Surrogate-model predictions

P$\bar{4}$m2 Ga$_{2}$AsP(100) [zincblende (110)] on Pa$\bar{3}$ FeS$_{2}$(100) by ML-estimated r2SCAN+rVV10 => ideal work of separation 0.96 J/m²